Estimated by a model fitted to DFT

{"compound": "monoclinic HfO2", "space_group": "P21/c", "system": "Br on O's site next to Te on O's site", "method": "ML-predicted HSE06", "binding energy (positive if they attract) (Fermi level at the host's own trapped hole's level) [eV]": -2.53}
{"compound": "4H-SiC", "space_group": "P6₃mc, #186", "system": "complex of chlorine incorporated on the carbon sublattice and oxygen incorporated on the carbon sublattice", "method": "ML-estimated HSE06", "binding energy (positive if they attract) (Cl_C(+1) + O_C(+1) → Cl_C–O_C(+2)) [eV]": 1.03}